Neural-network predictions for real and hypothetical materials.

[ML-DFT-r2SCAN] Ti4ZrRh3Sr2 (P-4m2): −ε1/ε2 at 633 nm = 0.05
[ML-DFT-r2SCAN] Zn3IrY2 (Cm): −ε1/ε2 at 633 nm = 0.34
[ML-DFT-r2SCAN] BaAuIn5 (P4/mmm): −ε1/ε2 at 633 nm = 0.96
[ML-DFT-r2SCAN] MnB (P63/mmc): −ε1/ε2 at 633 nm = 0.02
[ML-DFT-r2SCAN] SnZrAl14 (Amm2): −ε1/ε2 at 633 nm = 0.87
[ML-DFT-r2SCAN] AlNiPt2 (I4/mmm): −ε1/ε2 at 633 nm = 0.11
[ML-DFT-r2SCAN] MgYLa (Cmcm): −ε1/ε2 at 633 nm = 0.29
[ML-DFT-r2SCAN] ZnPd3Ca4 (Pmmm): −ε1/ε2 at 633 nm = 1.42
[ML-DFT-r2SCAN] Pt16Sn2Ga4Sr6Ba (P-43m): −ε1/ε2 at 633 nm = 0.16
[ML-DFT-r2SCAN] Sn2Mg5Sr (Immm): −ε1/ε2 at 633 nm = 0.02
[ML-DFT-r2SCAN] AuSr2 (Pnma): −ε1/ε2 at 633 nm = 0.85
[ML-DFT-r2SCAN] Ag2Al5Mg3Ca5 (Pmm2): −ε1/ε2 at 633 nm = 0.57
[ML-DFT-r2SCAN] AuIrFe2 (P4/mmm): −ε1/ε2 at 633 nm = 0.15
[ML-DFT-r2SCAN] Pt7Zr (I4/mmm): −ε1/ε2 at 633 nm = 0.31
[ML-DFT-r2SCAN] LaCu5 (F-43m): −ε1/ε2 at 633 nm = 0.12
[ML-DFT-r2SCAN] ZrAl3C3 (P63/mmc): −ε1/ε2 at 633 nm = 0.00
[ML-DFT-r2SCAN] Au4PtRu3Zr2Mg9 (P2_1/c): −ε1/ε2 at 633 nm = 0.25
[ML-DFT-r2SCAN] Zn7Pd2Zr3 (R-3m): −ε1/ε2 at 633 nm = 0.40
[ML-DFT-r2SCAN] Zn7MoLa2 (P-4m2): −ε1/ε2 at 633 nm = 0.30
[ML-DFT-r2SCAN] Ge2Ni3B6 (Cmmm): −ε1/ε2 at 633 nm = 0.12
[ML-DFT-r2SCAN] Nb3V9InFe3Pd4 (Pmma): −ε1/ε2 at 633 nm = 0.12
[ML-DFT-r2SCAN] Ni4VTi (P6/mmm): −ε1/ε2 at 633 nm = 0.00
[ML-DFT-r2SCAN] IrCu3Fe3Zn3La3 (P4/nmm): −ε1/ε2 at 633 nm = 0.29
[ML-DFT-r2SCAN] Sc6Pd7O (R-3): −ε1/ε2 at 633 nm = 0.32
[ML-DFT-r2SCAN] RuZr2Sc (Imm2): −ε1/ε2 at 633 nm = 0.00
[ML-DFT-r2SCAN] Rh11RuLa (C2/m): −ε1/ε2 at 633 nm = 0.77
[ML-DFT-r2SCAN] Ga3AlPd (P2_1/m): −ε1/ε2 at 633 nm = 0.44
[ML-DFT-r2SCAN] Pt5SnSc4 (P4/mmm): −ε1/ε2 at 633 nm = 0.69
[ML-DFT-r2SCAN] Hf2Zr2In4Cu4Ni3Pt (P4/mmm): −ε1/ε2 at 633 nm = 0.02
[ML-DFT-r2SCAN] PtTi3Si2N (Fd-3m): −ε1/ε2 at 633 nm = 0.01
[ML-DFT-r2SCAN] Ca2LaNi5 (P-3m1): −ε1/ε2 at 633 nm = 0.19
[ML-DFT-r2SCAN] Al6NiCa2 (Cccm): −ε1/ε2 at 633 nm = 0.25